Surrogate-model predictions

[ML-predicted HSE06] monoclinic HfO2 (P21/c), In on the Hf sublattice and a single Nb atom replacing Hf side by side: binding energy (positive if they attract) (In_Hf(-1) + Nb_Hf(+1) → In_Hf–Nb_Hf(0)) = 0.34 eV